Estimated by a model fitted to DFT

We ran ML-estimated r2SCAN+rVV10 on the Pb (111)/In2O3 (11−20) (corundum structure) interface (remark: this method failed a lab check: a work of adhesion's change between two substrates) and found that its interfacial work of separation is 0.78 J/m^2.
When Pt(111) on BaO(110) (rock salt structure) is calculated with ML-estimated r2SCAN+rVV10 (remark: this method failed a lab check: a work of adhesion's change between two substrates), the interfacial work of separation is 1.47 J/m^2.
When P-31c Ti3O(0001) on P6/mmm MgB2(10-10) is calculated with ML-estimated r2SCAN+rVV10, the interfacial work of separation is 5.97 J/m^2.
We ran ML-estimated r2SCAN+rVV10 on cubic LaSb (100) deposited on tetragonal Ba3SiO5 (001) (remark: this method failed a lab check: work of separation) and found that its interfacial work of separation is 0.73 J/m^2.
We ran ML-estimated r2SCAN+rVV10 on Pt(111) on ZnF2(100) (rutile structure) (remark: this method has passed no lab check, and failed one on pairs that react) and found that its interfacial work of separation is 0.5 J/m^2.
We ran ML-estimated r2SCAN+rVV10 on cubic Sr3SnO (100) deposited on cubic TbHg (110) and found that its interfacial work of separation is 1.45 J/m^2.
When hexagonal MgB2 (10-11) deposited on tetragonal TaAs (103) is calculated with ML-estimated r2SCAN+rVV10, the interfacial work of separation is 1.86 J/m^2.
When D022 NbGa3 (001) deposited on cubic InAs (100) is calculated with ML-estimated r2SCAN+rVV10 (remark: this method failed a lab check: work of separation), the interfacial work of separation is 2.13 J/m^2.
When cubic Ir (100) deposited on orthorhombic Ba3P4 (110) is calculated with ML-estimated r2SCAN+rVV10 (remark: this method failed a lab check: work of separation), the interfacial work of separation is 2.92 J/m^2.
When tetragonal CuAu (110) deposited on rhombohedral KSmS2 (0001) is calculated with ML-estimated r2SCAN+rVV10 (remark: this method failed a lab check: work of separation), the interfacial work of separation is 0.35 J/m^2.
We ran ML-estimated r2SCAN+rVV10 on cubic Nb3Ge (111) deposited on wurtzite CuI (10-10) (remark: this method failed a lab check: work of separation) and found that its interfacial work of separation is 2.03 J/m^2.
We ran ML-estimated r2SCAN+rVV10 on trigonal IrGe4 (10-10) deposited on MAX-phase Ti2AlN (0001) and found that its interfacial work of separation is 3.99 J/m^2.
When kagome CoSn (20-21) deposited on hexagonal ScB2 (0001) is calculated with ML-estimated r2SCAN+rVV10, the interfacial work of separation is 3.55 J/m^2.
When β′-NbRu (110) deposited on tetragonal ZnSiAs2 (110) is calculated with ML-estimated r2SCAN+rVV10 (remark: this method failed a lab check: work of separation), the interfacial work of separation is 2.83 J/m^2.
We ran ML-estimated r2SCAN+rVV10 on orthorhombic V2B3 (010) deposited on tetragonal PtS (110) (remark: this method failed a lab check: work of separation) and found that its interfacial work of separation is 3.65 J/m^2.
When cubic LaZn (100) deposited on orthorhombic CsO (011) is calculated with ML-estimated r2SCAN+rVV10 (remark: this method failed a lab check: work of separation), the interfacial work of separation is 0.3 J/m^2.